Zn (Fm-3m), dilute Mn solute by ML-r²SCAN -> solution energy referenced to the solute's elemental chemical potential -0.03 eV
interface of In0.1875Ga0.8125P with Al0.375Ga0.625As0.1875P0.8125 (substrate: Al0.875Ga0.125As(001)) by ML-HSE06 with spin–orbit coupling (remark: this method failed a lab check) -> conduction band step from In0.1875Ga0.8125P to Al0.375Ga0.625As0.1875P0.8125 -0.17 eV
Mg2MnCoAs4O14 (C2/m, #12) by ML-HSE -> ε(0) 9.0
Mo3PdSe3S5 (R-3, #148) by ML-HSE06+D3 -> predicted energy band gap 0.51 eV
Pd2Si(10-10) [P-62m]/AgScSe2(10-10) [P-3m1] interface by ML-r2SCAN+rVV10 with HSE06 band edges (remark: this method failed a lab check) -> barrier height ΦBn 0.76 eV
GeS(100) [Pnma] on top of CaO(100) [Fm-3m] by ML-r2SCAN+rVV10 (remark: this method failed a lab check) -> ideal work of separation (W_sep) 0.59 J/m²
SrCa5Cr2Co12P9 (P-4m2, #115) by ML-GGA-PBEsol -> bulk resistivity at room temperature 56 μΩ·cm
C2H12N6O8S2Cd (I-42d, #122) by ML-r2SCAN+rVV10 -> valence-band hole effective mass 12.7 m_e
AcBi2 (001) surface (P4/nmm, #129) by ML-r2SCAN+rVV10 -> vacuum work function 4.45 eV
1L-WSSe (S side down)/HfN(100) by ML-r2SCAN+rVV10 with HSE06 band edges (remark: this method failed a lab check) -> barrier height ΦBn 0.37 eV
interface of GaSb with In0.75Al0.25P (substrate: GaAs(001)) by ML-HSE06 with spin–orbit coupling (remark: this method failed a lab check) -> valence band step from In0.75Al0.25P to GaSb 1.62 eV
Zr5Ge3Si2 (R-3m, #166) by ML-r2SCAN, quasi-harmonic to first order -> average linear CTE at room temperature (r2SCAN) 8.3 ppm/°C
V2Ge3O8 (P-3, #147) by ML-r²SCAN -> formation energy -2.00 eV per atom
amorphous Na/P/Al-doped SiO2 (10 cation % Na, 9 cation % P and 1 cation % Al) by ML-r2SCAN+rVV10 (remark: a learned potential made the glass) -> Young's modulus 60 GPa
interface of Cd0.4375Mg0.5625S0.4375Te0.5625 with In0.875Ga0.125P (substrate: GaAs(001)) by ML-HSE06 with spin–orbit coupling (remark: this method failed a lab check) -> valence band step from In0.875Ga0.125P to Cd0.4375Mg0.5625S0.4375Te0.5625 0.05 eV
amorphous Si83Sr9Y8 oxynitride with 10% N by ML-r²SCAN (remark: a learned potential made the glass) -> predicted band gap including tail states 3.93 eV
Ba3PbCl4F4 (P4mm, #99) by ML-r²SCAN -> electron effective mass m* 0.79 m_e
CuAg5Te2Pt3 (P63mc, #186) by ML-r²SCAN -> elastic shear modulus 24.3 GPa
Sb2Te(0001) [P-3m1]/CdTe(100) [F-43m] interface by ML-r2SCAN+rVV10 with HSE06 band edges (remark: this method failed a lab check) -> barrier height ΦBn 0.73 eV
Ti3ZnN (Cmcm, #63), neutral zinc-site vacancy, in the zinc-rich limit by ML-r²SCAN -> formation energy E_f 2.67 eV
YSb3O9 (P21/m, #11) by ML-r²SCAN -> electron effective mass m* 0.37 m_e
Cd3Ga electrode on HfO2 by ML-r²SCAN (remark: a learned potential made the glass; this method failed a lab check) -> effective metal work function 3.82 eV
K5SrCeCuF13 (P1, #1) by ML-r²SCAN -> electron effective mass m* 45 m_e
amorphous W/La-doped SrO (16 cation % W and 6 cation % La) by ML-r2SCAN+rVV10 (remark: a learned potential made the glass) -> density ρ 5.08 g/cm^3
monolayer SnSe2 on Au(100) by ML-r2SCAN+rVV10 with HSE06 band edges (remark: this method failed a lab check) -> barrier height ΦBn 0.03 eV
NaF(001) (rock salt type)/CuZn(110) interface by ML-r2SCAN+rVV10 with HSE06 band edges -> barrier height ΦBn 4.11 eV
Sc3IrGa5 (P-62m, #189) by ML-r²SCAN -> free-carrier plasma frequency 3.14 eV
Fr2LiLuI6 (Fm-3m), (111) surface by ML-r2SCAN+rVV10 -> VBM depth below vacuum 5.60 eV
BaAgAs (10-10) surface (P63/mmc, #194) by ML-r²SCAN -> specific surface energy 0.69 J/m²
iron diphosphide (FeP2) (P21/c, #14), temperature: 300 by ML-r²SCAN -> directionally averaged lattice thermal conductivity κl at room temperature for a monoisotopic composition (Peierls–Boltzmann equation, r2SCAN) 62 W m-1 K-1
Zr2Co3Ni (0001) surface (R-3m, #166) by ML-RPBE -> adsorption energy of atomic hydrogen at the GGA-RPBE level -0.67 eV
Ra4CuAsS3 (P-3m1), Al on As's site, in the growth that favours it most by ML-r2SCAN+rVV10 with HSE06 band edges (remark: further charges may be stable) -> formation energy with the Fermi level at midgap 2.79 eV